La9Sc7O24 (P-1, No. 2) was studied in ML-r²SCAN0, where its high-frequency dielectric constant equals 3.98.
Within ML-r²SCAN+rVV10, ordered GaSb0.1P0.9 (Cm, No. 8) is found to have an E_f of -0.46 eV per atom.
Within ML-HSE06+SOC, In0.6875Al0.125Ga0.1875As/GaSb on AlSb(001) (remark: this method failed a lab check) is found to have a valence band offset (In0.6875Al0.125Ga0.1875As relative to GaSb) of -0.48 eV.
Within ML-r²SCAN+rVV10 with HSE06 band edges, the Tl(0001)/monolayer MoS2 junction (remark: this method failed a lab check) is found to have an electron Schottky barrier of 0.22 eV.
Antisite O on the Cd sublattice in ordered Cd0.25Mg0.75O (P-4m2, No. 115) (at the chemical potential limit most favorable to the defect) was studied in ML-r²SCAN+rVV10 with HSE06 band edges (remark: further charges may be stable), where its defect formation energy at mid-gap equals 3.81 eV.
an InP channel with an a-Si0.7Ti0.3O2 dielectric was studied in ML-r²SCAN with hybrid band edges (remark: a learned potential made the glass; this method failed a lab check), where its conduction band discontinuity (Si0.7Ti0.3O2 minus InP) equals 2.60 eV.
Within ML-HSE06 hybrid DFT, Ca2HgAs2 (P-1, No. 2) is found to have a predicted band-gap energy of 0.87 eV.
Within ML-r²SCAN+rVV10, amorphous Ge44Si10Te27Se19 (remark: a learned potential made the glass) is found to have a per-atom formation energy of -0.01 eV per atom.